Predictions of a model fitted to DFT for materials that may not exist (not calculations).

ML-r2SCAN+rVV10 run on MgCl₂ (0001) (P-3m1) deposited on BaSnO₃ (100) (Pm-3m) (remark: this method failed a lab check) finished: work of separation = 0.29 J/m²
ML-r2SCAN+rVV10 run on MgF₂ (101) (P4₂/mnm) deposited on Cu₂ZnSnS₄ (100) (I-4) (remark: this method failed a lab check) finished: work of separation = 0.30 J/m²
ML-r2SCAN+rVV10 run on RbBr (100) (Fm-3m) deposited on Ag₂SO₄ (111) (Fddd) (remark: this method failed a lab check) finished: work of separation = 0.57 J/m²
ML-r2SCAN+rVV10 run on CsAu (110) (Pm-3m) deposited on ZnTe (110) (F-43m) (remark: this method failed a lab check) finished: work of separation = 0.52 J/m²
ML-r2SCAN+rVV10 run on BiOCl (001) (P4/nmm) deposited on CuGaO₂ (11-20) (R-3m) (remark: this method failed a lab check) finished: work of separation = 0.43 J/m²
ML-r2SCAN+rVV10 run on Lu (0001) (P6₃/mmc) deposited on YbPd (111) (Pm-3m) (remark: this method failed a lab check) finished: work of separation = 3.09 J/m²
ML-r2SCAN+rVV10 run on F-43m ZnTe(111)A on Fm-3m BaS(100), fit 2 (remark: this method failed a lab check) finished: work of separation = 0.61 J/m²
ML-r2SCAN+rVV10 run on Au (110) (Fm-3m) deposited on TiN (100) (Fm-3m) (remark: this method failed a lab check) finished: work of separation = 1.66 J/m²
ML-r2SCAN+rVV10 run on I4/mmm SrO2(001) on Pnma MgB4(001), fit 3 (remark: this method failed a lab check) finished: work of separation = 4.35 J/m²
ML-r2SCAN+rVV10 run on Ag₃Sn (100) (Pmmn) deposited on B₆O (01-12) (R-3m) (remark: this method failed a lab check) finished: work of separation = 2.13 J/m²
ML-r2SCAN+rVV10 run on Pt (110) (Fm-3m) deposited on SiGe (110) (F-43m) (remark: this method failed a lab check) finished: work of separation = 4.47 J/m²
ML-r2SCAN+rVV10 run on P63/mmc Pr(0001) on R-3m TlErS2(0001) (remark: this method failed a lab check) finished: work of separation = 0.91 J/m²